Estimates from a network trained on simulations for real and hypothetical materials (not calculations):

Compound & Space group & System & Functional & Lattice thermal conductivity [W/(m K)] \\
\hline
Ag2CdGeSe2S2 & Cm & at 300 K & ML-r2SCAN & 0.48 \\
Mg3VO4 & Cmmm & at 300 K & ML-r2SCAN+U & 33.3 \\